Within an ML model of a dielectric-dependent hybrid+SOC, CaGeO3/Ba0.5Pb0.5Zr0.5Ge0.5O3 on SrTiO3(001) (remark: this method failed a lab check) is found to have a valence band lineup (first layer measured from the second layer) of -0.91 eV.

In0.125Al0.25Ga0.625N/In0.125Ga0.875N on GaN(0001) was studied in ML-HSE06+SOC (remark: this method failed a lab check), where its valence band lineup (first layer measured from the second layer) equals -0.18 eV.

the Mo3Rh2O12(1 0 0) surface (space group Cmm2) was studied in ML-RPBE, where its ΔE_O (RPBE) equals 2.58 eV.

Fm-3m ZrB12(110) on P42/mnm RuO2(110) was studied in ML-r2SCAN+rVV10 (remark: this method failed a lab check), where its work of separation per unit area equals 3.48 J/m².

Ba2CaGe3Au6S12 (space group P-1) was studied in ML-r2SCAN+rVV10 (remark: without LO-TO splitting), where its top zone-centre optical mode equals 407 cm^-1.

Within ML-r2SCAN+U and HSE06, Cd3P2O8 (space group P21/c) is found to have a high-frequency relative permittivity of 2.97.

The (102) surface of CuGeAs2 (space group I-42d) was studied in ML-RPBE, where its ΔE_O (RPBE) equals 0.70 eV.

The (112) surface of ScZrF7 (space group I4/mmm) (from the bulk band edges) was studied in ML-r2SCAN+rVV10, where its IP equals 10.98 eV.

Within ML-r2SCAN, NaCsGe3At2 (space group I-4m2) (at 300 K) is found to have a κL (isotopically pure) of 0.49 W/(m K).

amorphous Ta0.82La0.11Zr0.07Ox was studied in ML-r2SCAN+rVV10 (remark: a learned potential made the glass), where its material density equals 7.36 g/cm^3.

In0.375Ga0.625As/AlAs0.6875P0.3125 on GaAs(110) was studied in ML-HSE06+SOC (remark: this method failed a lab check), where its valence band lineup (first layer measured from the second layer) equals 0.87 eV.

amorphous aluminum silicon magnesium scandium oxynitride (Al0.49Si0.34Mg0.08Sc0.09O1.488N0.095) was studied in ML-r2SCAN (remark: a learned potential made the glass), where its estimated band gap (tail states included) equals 3.79 eV.

CoGd6Te2 (space group P-62m) was studied in ML-r2SCAN+rVV10, where its ΔHf equals -0.76 eV per atom.

a-Ge0.6Al0.4O1.1N0.47 deposited on GaAs was studied in ML-r2SCAN with hybrid band edges (remark: a learned potential made the glass; this method failed a lab check), where its conduction-band offset ΔEc (insulator relative to the semiconductor) equals 0.96 eV.

Within ML-r2SCAN+U+rVV10, Ni4CrRe2As4SnO26 (space group P3) is found to have a bulk elastic modulus of 69 GPa.

Al6NdLa5O18 (space group P321) was studied in ML-r2SCAN, where its static relative permittivity equals 26.3.